> what's the room-temperature ML-estimated C44 of AuAl3?
27.2 gigapascals
> what's the room-temperature ML-estimated C44 of Fe6MnSiB2?
130 gigapascals